These calculated values have been blurred a little, so none is exact.

The approximate HSE06 + spin-orbit coupling result for the hole barrier from the first layer into the second of AlSb/In0.4375Al0.5625As0.1875Sb0.8125 on GaSb(001) is -0.14 eV.
Our approximate HSE estimate of the segregation energy (from the interior of Si) for F as an interstitial at the interface of Ge on Si(110) (1.59×10¹⁴ per cm²) is 0.1 eV.
Note that the approximate LDA (Quantum ESPRESSO, on a learned potential's structure, grain ang: 16, mesh ang: 48) segregation energy per defect for a Σ3(111) rhodium grain boundary with hydrogen segregated to interstitial site 1 is 0.39 eV.
Approximate r²SCAN predicts the migration barrier (within the (0 0 1) plane) for migration of the Ni interstitial in bulk 2H-WSe2 (P63/mmc, No. 194, q = 0) to be about 2.08 eV.
Checked the approximate r²SCAN segregation energy (from the interior of Si0.75Ge0.25) for substitutional Bi on Ge or Si sites at the Si/Si0.75Ge0.25(001) heterointerface (sheet concentration of 1.66×10¹⁴ atoms/cm²) (remark: the alloy is an ordered stand-in) and got -0.01 eV.
For N on O's site next to P on Si's site in α-quartz SiO2 (P3221), the transition level above valence band (+1/0) expected from approximate r²SCAN is about 1.0 eV.
If you need the segregation energy (from the interior of Ge) for Pb replacing Ge or Si at the interface between Ge and the Si(110) substrate (sheet concentration of 0.8×10¹⁴ atoms/cm²), approximate r²SCAN gives 0.06 eV.
This section concerns cubic RuAl(100)/tetragonal SrAu2O4(101) (remark: this method failed a lab check: a barrier's change between two metals on one substrate), whose hole barrier in approximate r²SCAN+rVV10 with HSE06 band edges is about 1.49 eV.
Entry for interfacial Fe occupying Al or Ga lattice sites in the Al0.5Ga0.5As/GaAs(001) heterostructure (sheet concentration of 1.56×10¹⁴ atoms/cm²): approximate r²SCAN segregation energy (from the interior of Al0.5Ga0.5As) = -0.02 eV.
Approximate r²SCAN puts the energy relative to the main interface site (in place of Si, in the third atomic layer of Si0.25Ge0.75) for substitutional Mg on Ge or Si sites at the Ge/Si0.25Ge0.75(001) interface (sheet concentration of 1.59×10¹⁴ atoms/cm²) (remark: the alloy is an ordered stand-in) at about 0.21 eV.
If you need the conduction offset (film less substrate) for F-43m AlAs(110) on C2/m Ga2O3(100), approximate r²SCAN+rVV10 with HSE06 band edges gives about 0.71 eV.
In the approximate HSE description of Al on the Sc site paired with F on the O site in cubic Sc2O3, the binding energy (positive if they attract) (Al_Sc(0) + F_O(-1) → Al_Sc–F_O(-1)) is about -0.1 eV.
